These calculated values have been blurred a little, so none is exact

1. 4H-CSi, complex of a F substitutional on C and a Ti substitutional on Si: approximate hybrid DFT (HSE06) transition level (3+/+) above Ev 0.56 eV
2. cubic AsB, complex of a Si substitutional on As and a vacancy on the B sublattice: approximate hybrid DFT (HSE06) double acceptor level (-/2-) above Ev 1.16 eV
3. wurtzite OZn, complex of an Al substitutional on Zn and a vacancy on the O sublattice: approximate hybrid DFT (HSE06) transition level (3+/+) above Ev 1.79 eV
4. rhombohedral AlLaO3, complex of H in an interstitial position and H in an interstitial position: approximate hybrid DFT (HSE06) transition level (2+/0) above Ev 3.47 eV
5. bixbyite In2O3, complex of a Zn substitutional on In and H in an interstitial position: approximate hybrid DFT (HSE06) donor level (+/0) above Ev 0.19 eV
6. wurtzite GaN, complex of a Mn substitutional on Ga and a Sc substitutional on Ga: approximate hybrid DFT (HSE06) double donor level (2+/+) above Ev 0.88 eV
7. monoclinic indium gallium zinc oxide InGaZnO4 (P2/m), complex of a vacancy on the O sublattice and a vacancy on the Zn sublattice, an ordered alloy: approximate hybrid DFT (HSE06) donor level (+/0) above Ev 0.74 eV
8. α-Ge, complex of B on a lattice site and a monovacancy: approximate hybrid DFT (HSE06) double acceptor level (-/2-) above Ev 0.6 eV